{"formula": "a-As₃₉Te₃₈S₂₃", "xc": "ML-r²SCAN", "remark": "a learned potential made the glass", "total dielectric constant (electronic + ionic)": 18.8}
{"formula": "a-(HfO₂)₀.₅₄(SiO₂)₀.₃₅(WO₃)₀.₁₁", "xc": "ML-r²SCAN", "remark": "a learned potential made the glass", "total dielectric constant (electronic + ionic)": 10.5}
{"formula": "a-As₁₀Te₄₆Se₄₄", "xc": "ML-r²SCAN", "remark": "a learned potential made the glass", "total dielectric constant (electronic + ionic)": 23.2}
{"formula": "amorphous Au61Ta39 oxide", "xc": "ML-r²SCAN", "remark": "a learned potential made the glass", "total dielectric constant (electronic + ionic)": 18.6}
{"formula": "amorphous Zn44Al43Ga8Ni5 oxide", "xc": "ML-r²SCAN", "remark": "a learned potential made the glass", "total dielectric constant (electronic + ionic)": 10.3}
{"formula": "a-(ZnO)₀.₄₇₂(In₂O₃)₀.₁₂₄(SnO₂)₀.₂₂₅(GeO₂)₀.₁₈", "xc": "ML-r²SCAN", "remark": "a learned potential made the glass", "total dielectric constant (electronic + ionic)": 13.7}
{"formula": "a-(ZnO)₀.₅₄(TeO₂)₀.₄(TiO₂)₀.₀₆", "xc": "ML-r²SCAN", "remark": "a learned potential made the glass", "total dielectric constant (electronic + ionic)": 16.5}
{"formula": "a-(Al₂O₃)₀.₆₁₇(SiO₂)₀.₂₆₁(La₂O₃)₀.₁₂₂", "xc": "ML-r²SCAN", "remark": "a learned potential made the glass", "total dielectric constant (electronic + ionic)": 10.1}